Estimates, from a fitted model

# ML-estimated average atomic volume [Å³]; ML-estimated formation enthalpy per atom [eV/at.]; ML-estimated highest phonon frequency [cm^-1]
NbAs2S8, 24.3 -0.39 520
Nd3Si1.9Sn0.1S8Br, 23.0 -1.72 580
Ba4Ge3Br2, 33.6 -1.36 200
La3TaCl3, 28.5 -1.62 270
ScTiPb2O6, 13.01 -2.55 760
Hg4H6O, 14.86 -0.04 1700
CsKZnO2, 19.84 -1.62 550
RbSmZnTe3, 34.8 -1.24 180